Na₂Fe₂Tc₆As₇ (space group No. 119) was studied in ML-DFT (r2SCAN), where its universal anisotropy equals 1.78.
BaW₂(P₂O₇)₂ (space group No. 15) was studied in ML-r2SCAN+U, where its universal anisotropy equals 1.26.
Within ML-DFT (r2SCAN), MgAl₂Sn₂Ru (space group No. 129) is found to have a universal anisotropy of 1.22.
TiRu₈ (space group No. 139) was studied in ML-DFT (r2SCAN), where its universal anisotropy equals 0.32.
Within ML-DFT (r2SCAN), La3GaNi8Pd3Rh (space group Cm) is found to have a universal anisotropy of 0.34.
Ca₆Mg₅Pd (space group No. 71) was studied in ML-DFT (r2SCAN), where its universal anisotropy equals 3.5.
HgAl₂Se₄ (space group No. 189) was studied in ML-r2SCAN+rVV10, where its universal anisotropy equals 0.82.
NiRh₃Ge₆P₂ (space group No. 10) was studied in ML-DFT (r2SCAN), where its universal anisotropy equals 0.87.
Within ML-DFT (r2SCAN), MoRu3 (space group Pmm2) is found to have a universal anisotropy of 0.086.
LaTi₂Bi (space group No. 63) was studied in ML-DFT (r2SCAN), where its universal anisotropy equals 0.85.
Sr₂MnBr₆ (space group No. 14) was studied in ML-r2SCAN+rVV10, where its universal anisotropy equals 0.56.
SrMn6Zn4 (space group P-6m2) was studied in ML-DFT (r2SCAN), where its universal anisotropy equals 0.167.